Approximate values: calculated results with some random noise added.

With the approximate PBE0 functional, the (4+/2+) charge transition level above the VBM for a defect pair of sulfur at the oxygen position and titanium at the hafnium position (S_O–Ti_Hf) in baddeleyite-type hafnium(IV) oxide works out to 2.3 eV.
The approximate hybrid DFT (HSE06) data give the (0/3−) charge transition level above the VBM for a defect pair of nitrogen at the oxygen position and a vacant scandium site (N_O–Va_Sc) in cubic scandium sesquioxide (Ia3̄) as about 2.92 eV.
System: a defect pair of carbon at the aluminum position and titanium at the aluminum position (C_Al–Ti_Al) in alpha-aluminum(III) oxide (remark: C_Al–Ti_Al(0) has rearranged away from the named sites; C_Al–Ti_Al(-1) has rearranged away from the named sites); functional: approximate PBE0; (0/−) charge transition level above the VBM: about 6.02 eV.
Modelling a defect pair of carbon at the oxygen position and gallium at the zirconium position (C_O–Ga_Zr) in m-zirconium(IV) oxide with approximate DFT (r2SCAN), one finds that the (3+/2+) charge transition level above the VBM is 1.93 eV.
Within the approximate PBE0 approximation, the (+/0) charge transition level above the VBM for a defect pair of lithium at the magnesium position and scandium at the magnesium position (Li_Mg–Sc_Mg) in MgO (magnesium monoxide) takes the value 0.55 eV.
At the approximate PBE0 level, the (2+/+) charge transition level above the VBM for titanium at the magnesium position (Ti_Mg) in MgO (magnesium monoxide) is 3.96 eV.
As for Cd on Ga's site next to interstitial Ga in wurtzite GaN (P63mc), the (2+/0) charge transition level above the VBM with approximate hybrid DFT (HSE06) comes out at about 2.9 eV.
Note on a defect pair of scandium at the hafnium position and a hydrogen interstitial defect (Sc_Hf–Hᵢ) in baddeleyite-type hafnium(IV) oxide: (0/2−) charge transition level above the VBM with approximate PBE0 is about 5.37 eV.
Going by approximate PBE0, the (−/2−) charge transition level above the VBM for a defect pair of boron at the silicon position and a silicon antisite on the hafnium site (B_Si–Si_Hf) in HfSiO₄ (hafnium(IV) silicate) (I4₁/amd) should be 6.55 eV.
For interstitial O next to interstitial O in monoclinic HfO2 (P21/c) (remark: O_i–O_i(-4) may not be converged), approximate DFT (r2SCAN) gives the (2−/4−) charge transition level above the VBM as 2.19 eV.
Question: For interstitial F next to interstitial F in wurtzite GaN (P63mc) (remark: the host may rearrange around F_i–F_i(+1)), what is the (+/−) charge transition level above the VBM in approximate DFT (r2SCAN)? Answer: 1.38 eV.
For a defect pair of silicon at the aluminum position and a vacant lanthanum site (Si_Al–Va_La) in rhombohedral perovskite lanthanum aluminium oxide (remark: the host may rearrange around Si_Al–v_La(0)), approximate PBE0 gives the (0/−) charge transition level above the VBM as 0.33 eV.
Entry for a defect pair of hafnium at the lanthanum position and a vacant oxygen site (Hf_La–Va_O) in A-type lanthanum sesquioxide: approximate PBE0 (2+/+) charge transition level above the VBM = 4.2 eV.
System: a defect pair of silicon at the zirconium position and yttrium at the zirconium position (Si_Zr–Y_Zr) in monoclinic zirconium(IV) oxide (remark: some electrons of Si_Zr–Y_Zr(-3) may be the host's own); functional: approximate hybrid DFT (HSE06); (−/3−) charge transition level above the VBM: about 4.4 eV.
Result for a defect pair of oxygen at the nitrogen position and a fluorine interstitial defect (O_N–Fᵢ) in GaN (gallium mononitride) (remark: O_N–F_i(+2) can rearrange into a lower defect), approximate hybrid DFT (HSE06) level, (2+/0) charge transition level above the VBM: about -0.05 eV.
For a defect pair of a hydrogen interstitial defect and a hydrogen interstitial defect (Hᵢ–Hᵢ) in zincblende boron nitride, approximate PBE0 gives the (2+/0) charge transition level above the VBM as about 2.0 eV.
With approximate PBE0, the (3+/+) charge transition level above the VBM for a defect pair of carbon at the oxygen position and fluorine at the oxygen position (C_O–F_O) in HfZrO₄ (hafnium zirconate) (Pc, chemically ordered alloy) is 4.1 eV.
